# Surrogate-model predictions for real and hypothetical materials

Within ML-r2SCAN, KSnPS4 (P21/c) is found to have an estimated Eg of 2.12 eV. Within ML-r2SCAN, AlV3O9 (Cmce) is found to have an estimated Eg of 2.85 eV. HC8 (P6/mmm) was studied in ML-r2SCAN, where its estimated Eg equals 0.00 eV. Within ML-r2SCAN, NaTm(SeO4)2 (P-1) (remark: 4f levels left out) is found to have an estimated Eg of 4.26 eV.